ML-r2SCAN predicts that ScSbAl2O6 (space group P21/m) has a predicted energy band gap of 3.29 eV.
ML-r2SCAN predicts that orthorhombic CrMg₃N₃ (space group Cmcm, orthorhombic) has a predicted energy band gap of 0.34 eV.
ML-r2SCAN predicts that tetragonal CoHf₅Sb₂ (space group I4/mcm, tetragonal) has a predicted energy band gap of 0.00 eV.
ML-r2SCAN+rVV10 gives rhombohedral AsGe₄Sb₇ (space group R32, rhombohedral) a predicted energy band gap of 0.00 eV.
ML-r2SCAN predicts that orthorhombic Ag₁₈Fe₃Pd₈Sn₃ (space group Cmmm, orthorhombic) has a predicted energy band gap of 0.00 eV.
ML-r2SCAN gives orthorhombic Mg₃N₄Ti₄ (space group Imm2, orthorhombic) a predicted energy band gap of 0.00 eV.
ML-r2SCAN gives monoclinic Mo₂Ta₆Ti (space group C2/m, monoclinic) a predicted energy band gap of 0.00 eV.
ML-r2SCAN gives CaRu2PN (space group Cmcm) a predicted energy band gap of 0.00 eV.
ML-r2SCAN predicts that tetragonal AuCo₆GaNi (space group P4/mmm, tetragonal) has a predicted energy band gap of 0.00 eV.
ML-r2SCAN gives hexagonal NbOs₃ (space group P6₃/mmc, hexagonal) a predicted energy band gap of 0.00 eV.
ML-r2SCAN gives Y6TaGa18Mo3 (space group I4/mmm) a predicted energy band gap of 0.00 eV.
ML-r2SCAN gives tetragonal MgRh₃ (space group I4/mmm, tetragonal) a predicted energy band gap of 0.00 eV.
ML-rev-vdW-DF2 predicts that cubic Ca₃NaS₃Si (space group I4̄3m, cubic) has a predicted energy band gap of 1.45 eV.
ML-r2SCAN gives Sc6PuSe8 (space group C2/m) a predicted energy band gap of 0.00 eV.
ML-r2SCAN+rVV10 predicts that trigonal LaO₁₂RbSi₂Te₂ (space group P312, trigonal) has a predicted energy band gap of 4.14 eV.
ML-r2SCAN+U predicts that triclinic BiMo₃O₁₀ (space group P1̄, triclinic) has a predicted energy band gap of 0.85 eV.